Estimates, from a fitted model

For each compound: ML-estimated volume per atom [Å³]; ML-estimated bulk modulus [GPa]; ML-estimated coefficient of thermal conductivity [W m⁻¹ K⁻¹]; ML-estimated melting temperature [kelvins]; ML-estimated ΔH_f [eV/atom]
CuTaH4O5F = 9.93, 55, 2.0, 910, -1.74
SmGa4Co9 = 13.22, 146, 10, 1500, -0.29
zinc beryllium telluride (Zn0.62Be0.38Te) (F-43m) = 25.6, 56, 9, 1400, -0.53
barium samarium lithium sulfide (BaSmLiS3) = 24.3, 50.1, 1.5, 1700, -2.20
barium strontium oxide (Ba0.9Sr0.1O2) (I4/mmm) = 16.48, 76, 1.4, 1500, -2.21
Na2Sn2C3O6H3 = 13.43, 22.2, 1.9, 680, -1.13
NaTlBr4 = 33.5, 12.9, 0.45, 510, -0.98
praseodymium titanium vanadium telluride (PrTiVTe6) = 27.6, 38.1, 1.6, 1300, -0.83
K10Er3Al3Sn2Te18 = 34.8, 19.3, 0.52, 1100, -1.08
sodium gallium vanadium oxide (Na9Ga3V8O29) = 13.93, 46.9, 2.0, 1000, -2.36
AgMn2GaSe4 (I-4) = 24.8, 52, 1.3, 1200, -0.68
thallium phosphide (TlP) = 26.1, 55, 7.1, 810, 0.00
Ba3Ta2Zn3TeO14 = 13.97, 115, 1.3, 1800, -2.60
tantalum niobium silicide (Ta4.16Nb0.84Si3) (I4/mcm) = 15.68, 218, 19, 2800, -0.60
Mn3As2H4C4O10 = 12.45, 39.3, 2.1, 830, -1.23
H6PtC6O2Cl2 = 12.49, 11.8, 2.0, 470, -0.31